Output of a DFT surrogate for real and hypothetical materials (not first-principles results)

[ML-r²SCAN] Sc2MnWGa4 (space group Amm2): plasma frequency = 2.4 eV
[ML-r²SCAN] Sr3Zn45Ga14Co7Pt (space group P-42m): plasma frequency = 2.7 eV
[ML-r²SCAN] η-Mo₃Ni₃C: plasma frequency = 2.2 eV
[ML-r²SCAN] orthorhombic Y₆Ru₅Zn (space group Cmmm): plasma frequency = 4.5 eV
[ML-r2SCAN+rVV10] Zr18VGe6Te14 (space group Cmce): plasma frequency = 1.7 eV
[ML-r²SCAN] cubic La₆Pd₁₃Ti₄ (space group Im3̄m): plasma frequency = 2.2 eV
[ML-r²SCAN] GdMgSn2 (space group P4/mmm): plasma frequency = 5.6 eV
[ML-r²SCAN] tetragonal Ca₅Mg₅ZnGa₄Pd (space group P4̄2m): plasma frequency = 4.2 eV
[ML-r²SCAN] YTiO2 (space group R3m): plasma frequency = 2.0 eV
[ML-r2SCAN+rVV10] hexagonal Bi₂CrS₄ (space group P6₃/mmc): plasma frequency = 2.1 eV
[ML-r²SCAN] rhombohedral Sc₄Fe₃Cu₂Ni₂Os (space group R3̄m): plasma frequency = 2.5 eV
[ML-r²SCAN] monoclinic V₄MnFe (space group C2/m): plasma frequency = 4.1 eV
[ML-r²SCAN] MgPd8Ga2 (space group I422): plasma frequency = 4.5 eV
[ML-r²SCAN] tetragonal SrIr₂Al₂ (space group P4/nmm): plasma frequency = 3.8 eV
[ML-r²SCAN] LuNi4Au (space group F-43m): plasma frequency = 3.4 eV
[ML-r²SCAN] monoclinic NiSn₃ (space group C2/m): plasma frequency = 5.4 eV
[ML-r²SCAN] Ta3GaCN (space group P-3m1): plasma frequency = 3.8 eV
[ML-r²SCAN] tetragonal VNi₁₂Ir₃ (space group P4/mmm): plasma frequency = 3.7 eV
[ML-r²SCAN] monoclinic Ta₂Ni₂Ag₆Sb₃Te (space group C2/c): plasma frequency = 2.5 eV
[ML-r²SCAN] monoclinic Sc₆P₃TeO₂ (space group C2/m): plasma frequency = 3.0 eV
[ML-r²SCAN] orthorhombic Hf₂TiNi₉ (space group Amm2): plasma frequency = 2.5 eV
[ML-r²SCAN] tetragonal Mg₆CuIn (space group P4/mmm): plasma frequency = 6.9 eV
[ML-r²SCAN] monoclinic Nd₃Ga₄Sn₄ (space group P2₁/c): plasma frequency = 2.8 eV
[ML-r2SCAN+rVV10, from the Fermi surface] rhombohedral Os₂PoTe₃ (space group R3̄): mean plasma frequency = 1.7 eV